crystal	space group	system	functional	remark	result
In5Os(CaO3)6	P-3	-	ML-DFT (r2SCAN)	-	G-modulus 60 GPa
ZrSiS/GaSe monolayer	-	-	ML-r²SCAN+rVV10 with HSE06 band edges	this method failed a lab check	barrier height Φ_Bn 1.49 eV
Ag1 Ba2 In1 O4	#123	(110) slab	ML-DFT (r2SCAN)	-	IP 5.03 eV
B13H15NO4Ag	P21	-	ML-r²SCAN+rVV10	-	electron band mass 3.8 m0
amorphous Al52Sr26Ga22 oxide	-	-	an ML model of a learned potential	-	ρ 3.58 g/cm³
PdS(101) [P42/m] with a SrAg5(10-10) [P6/mmm] overlayer	-	-	ML-r²SCAN+rVV10 with HSE06 band edges	this method failed a lab check	barrier height Φ_Bn -0.10 eV
YOTeS2	P21/m	-	ML-DFT (r2SCAN)	-	formation enthalpy -1.63 eV/atom
Co1 Fe6 Ge7 Mg1	#131	one magnesium and one germanium atom with their lattice sites swapped, charge: 0	ML-DFT (r2SCAN)	-	formation energy of a close antisite pair 0.72 eV
O6 Ru1 Sr2 Y1	#215	-	ML-r²SCAN and HSE06	-	high-frequency dielectric constant ε_∞ 4.81
Mo1 Ti5 Zn4	#123	-	ML-DFT (r2SCAN)	-	K_0 129 GPa
Ni3 O6 Si1	#146	interstitial O	ML-r²SCAN with HSE06 band edges	further charges may be stable	E(0/−1) - E_VBM 1.91 eV
Cs3LiPb7I18	P-42m	-	ML-r²SCAN+rVV10	-	formation enthalpy -0.99 eV/atom